Formula & Symmetry & Case & Functional & Remark & Result \\
\hline
amorphous Al51Mg12Se37 & - & - & ML-r2SCAN+rVV10 & a learned potential made the glass & formation energy -0.8 eV/atom \\
AlNb$_6$Ta & Cmmm & (131) facet & ML-r2SCAN & - & electron work function 4.5 eV \\
HfTlPS$_5$ & C2/m & - & ML-r2SCAN+rVV10 & - & G-modulus 12 GPa \\
Bi$_3$AsS$_6$ & Cmc2$_1$ & - & ML-r2SCAN+rVV10 & - & electron band mass 0.7 mₑ \\
Ge$_2$MoN$_4$ & R3m & - & ML-r2SCAN & - & predicted electronic band gap 1.0 eV \\
ZnNiTiO4 & P4122 & (100) surface, from the bulk band edges & ML-r2SCAN & - & ionization energy 6.1 eV \\
Ga$_2$Sm$_2$Te & R$\bar{3}$m & - & ML-r2SCAN & - & intraband plasma frequency 2.6 eV \\
Cd in W at 400 K & - & - & ML-r2SCAN & - & grain boundary segregation free energy -1.5 eV \\
amorphous Si$_{27.4}$Hf$_{3.6}$Sc$_{3.2}$Ta$_{1.8}$O$_{49.3}$N$_{14.7}$ & - & - & ML-r2SCAN & a learned potential made the glass & predicted band gap E$_g$ including band-tail states 3.1 eV \\
orthorhombic ScGe(010) contact on rhombohedral ZnPtF$_6$(12$\bar{3}$2), fit 2 & - & - & ML-r2SCAN+rVV10 with HSE06 band edges & this method failed a lab check & barrier height Φ$_{Bn}$ 1.0 eV \\
Cd$_2$KRbP$_2$ & P$\bar{1}$ & - & ML-r2SCAN+rVV10 & without LO-TO splitting & top zone-centre optical mode 275 cm^-1 \\
Sn$_2$Mg$_2$Li$_3$NaS$_8$ & I$\bar{4}$ & - & ML-r2SCAN & without LO-TO splitting & top zone-centre optical mode 396 cm^-1 \\
AgPd$_3$Sr$_4$ & P$\bar{6}$2m & - & ML-r2SCAN & - & intraband plasma frequency 3.1 eV \\
PbTiTeO6 & P-31c & Te vacancy & ML-r2SCAN with HSE06 band edges & further charges may be stable & charge-state transition level (+1/0) referenced to the VBM 0.7 eV \\
amorphous As-S-Ge-Ga (31 at.% S, 9 at.% Ge and 2 at.% Ga, balance As) & - & - & an ML model of a learned potential & - & mass density 3.8 g/cm³ \\
I4/mmm Ca4Bi2O(001) on C2/m Ga2O3(100) & - & - & ML-r2SCAN+rVV10 with HSE06 band edges & - & valence band offset ΔE$_v$ (positive if lower in Ga$_2$O$_3$) 4.4 eV \\
InNdO$_3$ & Pnma & - & ML-r2SCAN+U & - & G-modulus 66 GPa \\
Zn$_2$P & P$\bar{3}$m1 & - & ML-r2SCAN & - & ρ(300 K) 23 μΩ-cm \\
SnCoPt$_2$ & R3m & - & ML-HSE06 & - & predicted electronic band gap 0.0 eV \\
amorphous Al$_{23}$Hf$_{14.2}$Mg$_{4.6}$O$_{39.6}$N$_{18.6}$ & - & - & ML-r2SCAN+rVV10 & a learned potential made the glass & formation energy -2.7 eV/atom \\
AgHg2AlS4 & I-42m & interstitial K, in the growth that favours it most & ML-r2SCAN with HSE06 band edges & further charges may be stable & formation energy for E$_F$ in the middle of the band gap 1.5 eV \\
amorphous Si$_{34.9}$Mg$_{3.5}$O$_{38.2}$N$_{23.4}$ & - & - & ML-r2SCAN & a learned potential made the glass & total dielectric constant (electronic + ionic) 6.1 \\
BeZnTe$_2$ & Pmn2$_1$ & Al incorporated on the Be sublattice (AlBe), optimal growth conditions for forming the defect & ML-r2SCAN+rVV10 with HSE06 band edges & further charges may be stable & formation energy for E$_F$ in the middle of the band gap 0.7 eV \\
Rb4Ti2Re2Sn4O21 & C2/c & - & ML-HSE06 & - & high-frequency dielectric constant ε$_∞$ 3.5 \\